Surrogate-model predictions

According to ML-predicted r2SCAN, In_i^+1 in ZnTe [F-43m] (zinc-blende) has a rate-limiting migration barrier of 0.95 eV.
At the ML-HSE06 level, a nearest-neighbor pair of Fe substituting for Al and Ca at an Al site in alpha-Al2O3 shows a defect-pair binding energy for Ca_Al(+1) + Fe_Al(+1) → Ca_Al–Fe_Al(+2) of 0.47 eV.
At the estimated HSE06 level, hafnium substituting for silicon paired with a Be_i interstitial in low quartz (SiO2) shows a binding energy (positive if they attract) (between neutral defects) of 0.61 eV.
According to surrogate r2SCAN, O_Ni with a neighbouring V_Ni in NiSi2 (fluorite-type) has a migration enthalpy of 2.89 eV.
According to surrogate r2SCAN, S_int carrying total charge 0 in bulk 2H-WSe2 has an energy barrier for diffusion (excluding formation) of 1.04 eV.
At the surrogate HSE06 level, the Ge_La-Nb_La complex in hexagonal La2O3 [P-3m1] (remark: shallow levels aren't counted) shows a transition level above valence band (-3/-5) of 5.24 eV.
According to surrogate HSE06, substitutional Be on the C sublattice paired with a Sc_Si substitution in 4H-SiC [P63mc] has a stabilization energy of the pair in Be_C(0) + Sc_Si(0) → Be_C–Sc_Si(0) of 1.71 eV.
At the estimated r2SCAN level, the +1 state of Cr_i in cubic BN shows a diffusion barrier of 1.95 eV.
According to estimated HSE06, a Si_N substitution beside substitutional sulfur on the nitrogen sublattice in wurtzite GaN has a binding energy of the +1 complex of 0.15 eV.
According to surrogate HSE06, Al on the Hf site next to a P_O substitution in monoclinic HfO2 has a reaction energy gain for Al_Hf(-1) + P_O(+7) → Al_Hf–P_O(+6) of 3.74 eV.
According to ML-HSE06, a complex of the W-on-Hf substitution and the P_Zr substitutional defect at nearest-neighbour separation in HfZrO4 [Pc] (an ordered alloy) (remark: shallow levels aren't counted) has a E(-2/-3) − E_VBM of 4.88 eV.
At the ML-predicted HSE06 level, the C_La-Sr_La complex in rhombohedral LaAlO3 shows a fixed-charge binding energy (q = +1) of 0.6 eV.
According to estimated HSE06, Te on C's site next to interstitial Mn in diamond has a binding energy, neutral complex from neutral partners of 2.02 eV.
According to ML-HSE06, P on the In sublattice and Ga on the P sublattice side by side in zinc-blende InP (remark: shallow levels aren't counted) has a location of ε(+1/0) above the valence band edge of 0.53 eV.
According to surrogate HSE06, a complex of the Ge_Ca substitutional defect and the F_Ca substitutional defect at nearest-neighbour separation in fluorite CaF2 has a binding energy (positive if they attract) (F_Ca(+2) + Ge_Ca(+2) → F_Ca–Ge_Ca(+4)) of -0.5 eV.
According to surrogate HSE06, Na on Zn's site next to a vacancy of Se in sphalerite ZnSe (remark: shallow levels aren't counted) has an energy of the +1/-1 transition above the valence band top of 1.66 eV.